Rough figures, taken from calculations and perturbed at random.

The approximate r²SCAN result for the ΔG_seg at grain boundaries of a solid solution of potassium in ruthenium at a temperature of 400 K is about -0.82 eV.
If approximate r²SCAN is used for a solid solution of rhenium in copper at a temperature of 650 K, the resulting ΔG_seg at grain boundaries is about -0.3 eV.
The short answer is that the approximate r²SCAN ΔG_seg at grain boundaries for a solid solution of tin in silver at a temperature of 500 K is about 0.00 eV.
For a system consisting of a solid solution of strontium in ruthenium at a temperature of 400 K, the approximate r²SCAN ΔG_seg at grain boundaries is about -0.81 eV.
At the approximate r²SCAN level, the ΔG_seg at grain boundaries for a solid solution of bromine in aluminum at a temperature of 550 K is about -1.43 eV.
With exchange and correlation described by approximate r²SCAN, the ΔG_seg at grain boundaries for Mg in Ag at 750 K is about -0.30 eV.
With approximate r²SCAN, the ΔG_seg at grain boundaries for a solid solution of zinc in iridium at a temperature of 900 K is -0.31 eV.
